Estimates, from a fitted model

For each compound: ML-estimated formation enthalpy [eV/atom]; ML-estimated elastic modulus [GPa]
MoSBr4: -0.57 16.0
CuH8SO8: -1.2 42.8
SrAu2F8: -2.0 24.1
CsIn8: -0.13 31.9
MgPdSe3: -0.67 55
ClTi6: -0.39 125
Eu3Cl8 (Immm): -2.5 41.8
KTlS: -0.8 22.1
B2Rh (#15): -0.27 303
Te12Se: -0.02 41.2
BaFe0.9Co0.1O3 (#221): -2.2 166
HfHg2 (P63/mmc): -0.19 110
Ni4P3: -0.51 186
KTbOF2: -3.6 103
Cd2B2S5: -0.60 45.3
Ba2P: -0.9 31.8
NdIO (#129): -3.0 55
Ba2Nb2O7: -3.2 138
Ba2Gd15Bi9Sb4: -1.1 74
RbGaSe3 (P21/c): -0.9 25.5
GaBrO: -1.7 46.3
chlorine pentafluoride (#15): -0.71 13.3
Ta2Hf3O11: -3.5 264
Be4Ge2O7(OH)2: -2.4 149
DySBr: -2.3 40.6
In(HS3)3: -0.17 21.5
SLi8O8: -2.2 96
YN6 (#70): -0.04 63
SmNiSb2HO7: -2.0 147
S5Sb3: -0.28 38.5
Bi2Ni(SeO3)4: -1.1 62
Ni3Sn7: -0.22 112